# Neural-network predictions for possibly hypothetical materials (not calculations)

With ML-r²SCAN+U, we obtain for K5NaCe2S6O24 (C2/m, no. 12) a mean vibrational frequency of 452 cm⁻¹.
With ML-DFT-r2SCAN, we obtain for C9H16CuN2O7 (P-1, no. 2) a mean vibrational frequency of 1122 cm⁻¹.
With ML-DFT-r2SCAN, we obtain for RuCa2O4 (Pbam, no. 55) a mean vibrational frequency of 339 cm⁻¹.
With ML-DFT-r2SCAN, we obtain for BaSr5O6 (C2/m, no. 12) a mean vibrational frequency of 209 cm⁻¹.
Calculations on SrMnSi2S6 (C2/c) with ML-DFT-r2SCAN yield a mean vibrational frequency of 246 cm⁻¹.
Calculations on AlSrSiH (P21, no. 4) with ML-DFT-r2SCAN yield a mean vibrational frequency of 415 cm⁻¹.
With ML-DFT-r2SCAN, we obtain for ScNaTe2 (R-3m, no. 166) a mean vibrational frequency of 126 cm⁻¹.
With ML-DFT-r2SCAN, we obtain for Ag2CaSrP2 (P-3m1, no. 164) a mean vibrational frequency of 150 cm⁻¹.
Calculations on AlTl3Se6 (Pm, no. 6) with ML-r²SCAN+rVV10 yield a mean vibrational frequency of 122 cm⁻¹.
With ML-DFT-r2SCAN, we obtain for TlCsO2 (R-3m, no. 166) a mean vibrational frequency of 194 cm⁻¹.
With ML-r²SCAN+rVV10, we obtain for ordered CsSe0.75S0.25 (P63mc, no. 186) a mean vibrational frequency of 90 cm⁻¹.
Calculations on V8Y7SbO32 (I-4, no. 82) with ML-DFT-r2SCAN yield a mean vibrational frequency of 381 cm⁻¹.
With ML-DFT-r2SCAN, we obtain for ZnCu2GeSe2S2 (Pmmn, no. 59) a mean vibrational frequency of 177 cm⁻¹.
With ML-DFT-r2SCAN, we obtain for NiGa4ZnBa4O12 (R-3m, no. 166) a mean vibrational frequency of 297 cm⁻¹.
With ML-DFT-r2SCAN, we obtain for MgCs2Se2 (Ibam, no. 72) a mean vibrational frequency of 112 cm⁻¹.
With ML-DFT-r2SCAN, we obtain for Fe3Mn2Ge (P63/mmc, no. 194) a mean vibrational frequency of 191 cm⁻¹.
With ML-DFT-r2SCAN, we obtain for Mg2GeO4 (C2/m, no. 12) a mean vibrational frequency of 414 cm⁻¹.
Calculations on Ni2Hg2O7 (Fd-3m, no. 227) with ML-r²SCAN+U yield a mean vibrational frequency of 334 cm⁻¹.
Calculations on CoYB2O6 (Pbcn, no. 60) with ML-r²SCAN+U yield a mean vibrational frequency of 548 cm⁻¹.
With ML-DFT-r2SCAN, we obtain for Ru2AlBa3O9 (P63/mmc, no. 194) a mean vibrational frequency of 323 cm⁻¹.
Calculations on KRbTl2Te2S6 (P2/m) with ML-DFT-r2SCAN yield a mean vibrational frequency of 134 cm⁻¹.
Calculations on Re2LuBa4O12 (R-3m, no. 166) with ML-DFT-r2SCAN yield a mean vibrational frequency of 294 cm⁻¹.
With ML-DFT-r2SCAN, we obtain for Hf2ZnNa2O6 (C2/m, no. 12) a mean vibrational frequency of 310 cm⁻¹.
Calculations on SnGaLa (P63/mmc, no. 194) with ML-DFT-r2SCAN yield a mean vibrational frequency of 117 cm⁻¹.
With ML-r²SCAN+rVV10, we obtain for NaNH2 (P21/m) a mean vibrational frequency of 901 cm⁻¹.
Calculations on Cu4Tl3NaTe2O12 (C2/m, no. 12) with ML-DFT-r2SCAN yield a mean vibrational frequency of 308 cm⁻¹.
Calculations on AsZn3O8 (P63mc, no. 186) with ML-r²SCAN+U yield a mean vibrational frequency of 370 cm⁻¹.
Calculations on GdRbO2 (R-3m, no. 166) with ML-DFT-r2SCAN yield a mean vibrational frequency of 225 cm⁻¹.
With ML-DFT-r2SCAN, we obtain for Nb2CAs (P63/mmc, no. 194) a mean vibrational frequency of 284 cm⁻¹.
With ML-r²SCAN+U, we obtain for Mo7SnNi9Ca14O47 (I4mm, no. 107) a mean vibrational frequency of 341 cm⁻¹.
With ML-DFT-r2SCAN, we obtain for Co6SbS12 (P42/nbc, no. 133) a mean vibrational frequency of 258 cm⁻¹.
With ML-r²SCAN+U, we obtain for ZrFe3Bi3BaO12 (I-4, no. 82) a mean vibrational frequency of 297 cm⁻¹.